Surrogate-model predictions

{"compound": "V3Sb(110) [Pm-3n] on top of Si2CN4(100) [Aea2]", "method": "ML-estimated r2SCAN+rVV10", "remark": "this method failed a lab check: work of separation", "work of separation [J/m²]": 3.2}